A fitted model's guesses for known or invented materials:

Calculations on Cu(001) on Ca-terminated orthorhombic perovskite-structured CaSnO₃(010) with ML-r²SCAN+rVV10 (remark: this method failed a lab check) yield an interfacial cleavage energy of 1.0 J/m2.

With ML-r2SCAN, we obtain for cubic Ba₃Si₂Rh₄ (P4̄3m, #215) an estimated E_gap of 0.0 eV.